Rough figures, taken from calculations and perturbed at random.

In approximate r2SCAN+rVV10 with HSE06 band edges, the valence band offset of the bottom layer with respect to the top layer associated with MoTeSe on WSeS (remark: this method failed a lab check: barrier for holes) is about -0.1 eV.
With exchange and correlation described by approximate r2SCAN+rVV10, the interfacial work of separation for WP₂(010) [Cmc2₁] on HoAs(100) [Fm-3m] is 1.45 J m-2.
This section concerns Pb in place of Ge or Si at the interface of Si0.5Ge0.5 on Si(111) (1.95×10¹⁴ per cm²) (remark: the alloy is an ordered stand-in), whose change in ΔE_v and ΔE_c (Si₀.₅Ge₀.₅ − Si) in approximate r²SCAN is 0.00 eV.
[approximate HSE06] The metastable (2+/+) charge transition level below the CBM for the complex formed by a hydrogen interstitial defect and an oxygen vacancy in rhombohedral AlLaO₃ (R-3c) (remark: the atom fills the vacancy) is about 5.04 eV.
System: the complex formed by a substitutional strontium impurity at the zirconium site and a substitutional carbon impurity at the oxygen site in monoclinic ZrO₂; functional: approximate r²SCAN; lowest energy found relative to the nearest-neighbour configuration for defects 4.52 Å apart in charge state -4: -0.55 eV.
Q: What is the approximate HSE06 (-/2-) charge transition level below the CBM for Mg on Hf's site next to Nb on Hf's site in monoclinic HfO2 (P21/c)? A: 0.84 eV.
The entry for the complex formed by a gallium vacancy and a substitutional tin impurity at the gallium site in ZnGaInO₄ (P2/m, an ordered alloy) (remark: the host may rearrange around v_Ga(0); v_Ga can rearrange into a lower defect) records the approximate HSE06 E_b (neutral pair from neutral constituents, > 0 is attractive) as 1.32 eV.
Within the approximate HSE06 approximation, the E_b (neutral pair from neutral constituents, > 0 is attractive) for the complex formed by a hydrogen interstitial defect and a substitutional aluminum impurity at the titanium site in tetragonal TiSrO₃ (I4/mcm) (remark: sensitive to the host's soft mode; the perfect host can distort, which the reference lacks) takes the value 3.04 eV.
Note on Al on Ge's site next to N on O's site in α-quartz GeO2 (P3121) (remark: Al_Ge–N_O(+2) has rearranged away from the named sites; the host may rearrange around Al_Ge–N_O(+2)): (2+/+) charge transition level below the CBM with approximate HSE06 is about 4.15 eV.
Based on approximate r²SCAN, the rigid work of separation for crystalline Al₃W/HfO₂, interfacial oxygen 4.5 nm⁻² (remark: a learned potential made the glass) is estimated at 2.35 J m-2.
With the approximate r2SCAN+rVV10 functional, the interfacial work of separation for SrMg(111) [Pm-3m] on Rh₂P(111) [Fm-3m] works out to about 2.80 J m-2.
With the approximate r²SCAN functional, the E_m (3D) for Br migration by the interstitial mechanism in GeO2 (P42/mnm, rutile, charge -1) works out to about 0.35 eV.
The approximate r²SCAN result for the formation energy ΔE_f per vacancy of nickel-vacancy-assisted migration of nickel-site chromium in Ni is 1.53 eV.
Estimated conduction band offset of the second layer with respect to the first layer for CdTe/MgTe on MgTe(001) (approximate HSE06 + spin-orbit coupling): about 0.91 eV.
Note on VPd2 on α-Ga2O3(11-20) (remark: this method failed its lab check): electron Schottky barrier with approximate r2SCAN with HSE06 band edges is 0.36 eV.
